compound, space group, functional, result
Gd4H6O7Sr, No. 91, ML-r2SCAN and r2SCAN+rVV10, optical permittivity ε_opt 3.7
La2Zr2O7, No. 227, ML-DFT (r2SCAN), optical permittivity ε_opt 4.4
Au2HgCl4, I-42m, ML-hybrid DFT (HSE06), optical permittivity ε_opt 4.1
TiCoFeAl, P1, ML-hybrid DFT (HSE06), optical permittivity ε_opt 26
ordered Ba0.4Sr0.6Be2WN4, No. 2, ML-DFT (r2SCAN), optical permittivity ε_opt 5.2
FrAgTeI2Cl2, No. 63, ML-hybrid DFT (HSE06), optical permittivity ε_opt 4.9
ordered Ba0.5Sr0.4375Ca0.0625AgAs, No. 2, ML-hybrid DFT (HSE06), optical permittivity ε_opt 11
CuNi9O10, No. 156, ML-hybrid DFT (HSE06), optical permittivity ε_opt 5.3
HfMoO5, No. 137, ML-r2SCANh, optical permittivity ε_opt 3.8
BaRa2Zn3B6O15, Pc, ML-hybrid DFT (HSE06), optical permittivity ε_opt 2.8
ScSbO3, P63/mmc, ML-DFT (r2SCAN), ε_∞ (r2SCAN) 5.0
La2SiO4(CN2), No. 14, ML-DFT (r2SCAN), optical permittivity ε_opt 3.8